- La4GeSbS2 [P2/m, #10]: ML-HSE06 predicted VBM–CBM gap 0.00 eV